Predictions of a model fitted to DFT for real and hypothetical materials

Calculations on glassy 78.7In2O3–14.8WO3–6.5Ga2O3 (mol%) with ML-r2SCAN+rVV10 (remark: a learned potential made the glass) yield a mass density of 6.86 g/cm3.
With ML-DFT (r2SCAN), we obtain for Cs4K3Lu2SiH15 (Fm-3m) an electron effective mass of 0.74 m_e.
Calculations on the Ta–Y antisite pair in Y4Ta2C5 (C2/m) (charge: 0) with ML-DFT (r2SCAN) yield a swap energy ΔE_swap for two nearby atoms of 2.38 eV.
With ML-r2SCAN with HSE06 band edges, we obtain for the point defect F_{O} in BiVO4 (I4_1/amd) (remark: further charges may be stable) a (0/-1) defect level above the top of the valence band of 3.64 eV.
Calculations on a (001) slab of SrNb(PO4)2 (C2/m) (from the bulk band edges) with ML-DFT (r2SCAN) yield an ionisation energy of 2.52 eV.
Calculations on glassy Sb9Te81Se10 with ML-r2SCAN+D3 (remark: a learned potential made the glass) yield a ΔEf of 0.07 eV/atom.
With ML-r2SCAN+rVV10 with HSE06 band edges, we obtain for Au (001) on top of La2SiO5 (−101) (X1 oxyorthosilicate structure) an n-type SBH of 3.55 eV.
With ML-G0W0 with spin-orbit coupling, we obtain for FrCs3Ga12Te12H4 (Pbam) an estimated band-gap energy of 1.96 eV.
With ML-r2SCAN+rVV10, we obtain for bilayer HfMoS4 (remark: this method failed a lab check) a work of adhesion of 0.320 J m-2.
Calculations on Hf (10-10) on an AlTaO4 (010) substrate with ML-r2SCAN+rVV10 (remark: this method failed a lab check) yield an interfacial work of separation of 2.40 J m-2.
With ML-r2SCAN with HSE06's shift, we obtain for glassy 90.5Nb2O5–9.5BaO (mol%) (remark: a learned potential made the glass; this method failed a lab check) an estimated optical band gap (Tauc) of 4.15 eV.
With ML-DFT (r2SCAN), we obtain for Sr2Nb2O7 (Cmc2_1) (temperature: 300) an average lattice thermal conductivity κL at 300 K without isotope scattering (Boltzmann transport equation, r2SCAN) of 2.39 W/(m·K).